Values estimated by a neural network for real and hypothetical materials (not simulated directly):

compound, symmetry, system, functional, remark, result
TiTaN2, Fm-3m, (111)-oriented surface, ML-RPBE, -, RPBE adsorption energy of O -1.9 eV
Zn3In2BiB2Se12, P1, -, ML-r2SCAN+rVV10, -, formation energy -0.4 eV per atom
Fe2CoNi9, P4/mmm, (211)-oriented surface, ML-r2SCAN, -, E_vac − EF 4.7 eV
Al3Sc(111) on Ni2Si(100) (Co2Si structure), -, -, ML-r2SCAN+rVV10, this method failed a lab check, work of interfacial separation per unit area 3.3 J/m²
LaCeO2, C2/m, -, ML-r2SCAN+rVV10, -, rigidity modulus 40 GPa
melt-quenched amorphous Ta0.56Si0.27Hf0.17O2.28, -, -, ML-r2SCAN+rVV10, a learned potential made the glass, ΔEf -3.1 eV per atom
Ba2MgHfSe5, Cm, at 300 K, ML-r2SCAN+rVV10, -, lattice thermal conductivity without isotope scattering 1.2 W m⁻¹ K⁻¹
YCuSeS, Pnma, "Cu and Se on each other's sites, charge: 0", ML-r2SCAN+rVV10, -, formation energy of a close antisite pair 3.8 eV
BL CuCN2H3, -, -, ML-r2SCAN+rVV10, this method failed a lab check, separation work 0.35 J/m²
Ti(10-10)/BaSrTi2O6(110) [perovskite (100)] contact, -, -, ML-r2SCAN+rVV10 with HSE06 band edges, this method failed a lab check, Schottky barrier Φn 0.2 eV
amorphous As55Ta36Ti9 oxide, -, -, ML-r2SCAN, a learned potential made the glass, estimated Eg including tail states 3.3 eV
PdRuMoO6, P4_2nm, -, ML-HSE06, -, estimated energy band gap 0.9 eV
Ba3BiP, Pnma, -, ML-HSE06 with spin-orbit coupling, -, estimated energy band gap 1.0 eV
Se in hcp Co at 800 K, -, -, ML-r2SCAN, -, free energy change per solute atom on segregation from the bulk to grain boundaries -0.7 eV
amorphous Si10Se90, -, -, ML-r2SCAN+D3, a learned potential made the glass, estimated bandgap without tail states 1.7 eV
V(110)/WSi2(101), -, -, ML-r2SCAN+rVV10, this method failed a lab check, work of interfacial separation per unit area 4.7 J/m²
melt-quenched amorphous Ga0.75Hf0.25O1.63, -, -, ML-r2SCAN+rVV10, a learned potential made the glass, volumetric mass density 6.4 g cm⁻³
Al(001)/ZnO(10−10), -, -, ML-r2SCAN+rVV10, this method failed a lab check, work of interfacial separation per unit area 1.7 J/m²
monolayer HfS2 on Cu(111), -, -, ML-r2SCAN+rVV10, -, Wad (unrelaxed) 1.0 J/m²
ZrPd3 on O-terminated diamond(001), -, -, ML-r2SCAN with HSE06 band edges, this method failed a lab check, Schottky barrier Φn 3.3 eV
Sm3Gd2Pt2Au, I-42m, (101) surface, ML-r2SCAN, -, E_vac − EF 3.0 eV
FeTa/ZrO2, -, -, ML-r2SCAN, a learned potential made the glass; this method failed a lab check, effective workfunction Φ_eff 4.0 eV
Ni2BiTe3, P-3m1, -, ML-r2SCAN+rVV10, -, intraband plasma frequency 4.0 eV
Sr2LaOsO6, P2_1/c, -, ML-r2SCAN, -, estimated energy band gap 1.1 eV
melt-quenched amorphous Zr0.7Ta0.21Bi0.09O2.06, -, -, ML-r2SCAN+rVV10, a learned potential made the glass, ΔEf -3.4 eV per atom
SrB3C3N2, Pnma, (001)-oriented surface, ML-r2SCAN, -, surface energy σ 0.6 J/m²
"interface of InxGa1−xP (x = 0.5625) with Ge, strained to InP (001)", -, -, ML-HSE06+SOC, this method failed a lab check, ΔEc (Ge relative to In0.5625Ga0.4375P) -0.3 eV
Cu2ZnAl2S5, C222_1, (011)-oriented surface, ML-r2SCAN, -, E_vac − E_VBM 5.4 eV
Sr2Y6SbSe7, Fm-3m, -, ML-r2SCAN, -, intraband plasma frequency 3.8 eV
Si4Ge2Te3As3, P212121, "As migration by the interstitial mechanism, charge: 2, path: the easiest", ML-r2SCAN on a learned potential's paths, -, migration barrier 0.5 eV
ZrIrPtIn, I-4m2, -, ML-r2SCAN, -, intraband plasma frequency 2.1 eV
crystalline HfTiN2/ZrO2, -, -, ML-r2SCAN, a learned potential made the glass, W_sep (unrelaxed) 2.6 J/m²